Neural-network predictions for known or invented materials.

Task: estimate the ML-r2SCAN result for the (010) facet of triclinic Li4Ta3NbCu8Se16 (P-1).
Answer: E_vac − E_VBM 5.0 eV

Q: What does ML-r2SCAN give for the (0001) surface of Ga2YP3O12 (P63/m)?
A: The E_vac − E_VBM is 6.7 eV.